ML-r2SCAN+rVV10 with HSE06 band edges gives Pd4Se (100) on top of SrPo (100) (remark: this method failed a lab check) a Schottky barrier height for electrons of 1.0 eV.